Estimates, from a fitted model

As discussed, the ML-estimated bulk modulus of Sr₇Er₆SeO₁₈ is 145 GPa.
The ML-estimated bulk modulus B of Nb₃Br₇ (space group #64) is of order 26 GPa.
If I recall correctly, Zr₂AlN has an ML-estimated bulk modulus B of 163 GPa.
In ReO5 the ML-estimated bulk modulus is 14.7 GPa at room temperature.